crystal, symmetry, functional, estimated bandgap energy [eV]
tetragonal VCrAsO6, "P4_2nm, no. 102", ML-DFT-HSE06, 2.54
monoclinic SbSeS, "Cm, no. 8", ML-DD-r²SCANH with spin-orbit coupling, 1.17